Machine-learning estimates, not calculations

[ML-predicted r²SCAN+rVV10] gallium arsenide (111)B grown on TlErS2(0001): ideal work of separation (W_sep) = 0.4 J/m^2
[ML-predicted r²SCAN+rVV10] TiGa3(001) grown on strontium sulfide (100) (remark: this method failed a lab check: work of separation): ideal work of separation (W_sep) = 0.8 J/m^2
[ML-predicted r²SCAN+rVV10] La(111) on W2C(101) (ζ-Fe2N structure) (remark: this method has passed no lab check, and failed one on pairs that react): separation work = 3.2 J/m^2